Machine-learning estimates, not calculations

The Be_Al substitutional defect in the first coordination shell of the Li interstitial in alpha-Al2O3 was studied in ML-HSE06, where its binding energy of the +1 complex equals 0.57 eV.
A pair made of a vanadium interstitial defect and a nitrogen interstitial defect in monoclinic HfO2 was studied in ML-DFT-HSE06 (remark: shallow levels aren't counted), where its (+4/+2) thermodynamic transition level below the conduction band edge equals 4.11 eV.
One F atom in place of a host O atom and Y occupying one Si site side by side in quartz (SiO2) in P3221 was studied in ML-HSE06, where its binding energy with the Fermi level at the conduction band's bottom equals 0.12 eV.
Within estimated HSE06, the first-neighbour pair formed by Zr occupying one Ge site and Sr substituting for Ge in rutile GeO2 is found to have an equilibrium binding energy at the conduction band's bottom of 0.13 eV.
Within estimated r2SCAN, the +3 state of Cr in interstitial configuration in zinc-blende BAs is found to have a migration barrier of 2.43 eV.
F_O with a neighbouring V_O with charge +1 in BeO in P63mc (wurtzite) was studied in ML-r2SCAN, where its long-range migration barrier equals 4.65 eV.
Within surrogate HSE06, a nearest-neighbor pair of substitutional Sn on the In sublattice and Re substituting for In in zinc-blende InP in F-43m is found to have a charge-neutral pair binding energy of 0.01 eV.
Within ML-estimated HSE06, a complex of C substituting for Ce and the Sc_Ce substitutional defect at nearest-neighbour separation in fluorite CeO2 is found to have a binding energy of the pair in charge state +4 of 0.63 eV.
Within ML-HSE06, the I_O substitutional defect and the La_Si substitutional defect on neighbouring sites in HfSiO4 in I41/amd is found to have a binding energy when E_F lies at the valence band's top of 1.78 eV.
Within ML-predicted HSE06, Nb occupying one Y site directly beside the F_i defect in cubic Y2O3 is found to have a fixed-charge binding energy (q = 0) of 0.58 eV.
Within ML-HSE06, the first-neighbour pair formed by interstitial Cr and substitutional Sc on the Mo site in 2H-MoS2 in P63/mmc is found to have an energy lowering upon pairing, Sc_Mo(-2) + Cr_i(+2) → Sc_Mo–Cr_i(0) of 2.09 eV.
A complex of tellurium on the germanium site and interstitial manganese in diamond-cubic Ge was studied in ML-predicted HSE06 (remark: shallow levels aren't counted), where its thermodynamic +3/+2 level above the valence band equals 0.1 eV.
The 0 state of interstitially diffusing Cr in diamond was studied in ML-estimated r2SCAN, where its migration barrier equals 3.03 eV.
Within estimated HSE06, an extra, interstitial Li atom paired with interstitial Mn in wurtzite GaN in P63mc is found to have a charge-conserving binding energy for Li_i(+1) + Mn_i(+1) → Li_i–Mn_i(+2) of -0.14 eV.
The interstitial N atom in charge state -1 in rhombohedral LiTaO3 was studied in surrogate HSE06, where its hopping barrier for long-range diffusion equals 1.07 eV.
C on N's site next to Mg on Si's site in Si2N2O in Cmc21 was studied in ML-HSE06 (remark: shallow levels aren't counted), where its -2/-3 thermodynamic level below the CBM equals 2.2 eV.
As_int with charge 0 in SiC in F-43m (3C) was studied in ML-estimated r2SCAN, where its diffusion barrier equals 1.68 eV.
Within surrogate HSE06, Hf on Zn's site next to Sn on Zn's site in zincite (ZnO) is found to have a binding energy (positive if they attract) (Hf_Zn(+2) + Sn_Zn(+2) → Hf_Zn–Sn_Zn(+4)) of -1.64 eV.
Within ML-HSE06, vanadium migration by the interstitial mechanism in SnO2 in P42/mnm (rutile, charge +2) is found to have a migration barrier of 1.04 eV.
Within ML-predicted HSE06, Mo at a site normally held by Ga next to the Mo-on-Ga substitution in beta-Ga2O3 is found to have a binding energy (positive if they attract) (Mo_Ga(0) + Mo_Ga(+1) → Mo_Ga–Mo_Ga(+1)) of 0.12 eV.
Within ML-predicted HSE06, the Na_i defect paired with the Ba_B substitutional defect at nearest-neighbour distance in bulk hexagonal BN is found to have a binding energy for Ba_B(0) + Na_i(+1) → Ba_B–Na_i(+1) of 1.38 eV.
Within ML-estimated HSE06, Zr at an In site beside Li substituting for In in bixbyite In2O3 is found to have an energy lowering upon pairing, Li_In(+1) + Zr_In(+1) → Li_In–Zr_In(+2) of -0.04 eV.
A complex of the Na_i defect and one F atom in an interstitial position at nearest-neighbour separation in diamond cubic Si in Fd-3m was studied in ML-predicted HSE06, where its binding energy when E_F lies at the valence band's top equals -0.15 eV.
Within ML-estimated HSE06, the first-neighbour pair formed by In occupying one Zn site and Ag on the Zn sublattice in sphalerite (ZnS) is found to have a binding energy (positive if they attract) (Ag_Zn(0) + In_Zn(+1) → Ag_Zn–In_Zn(+1)) of 0.14 eV.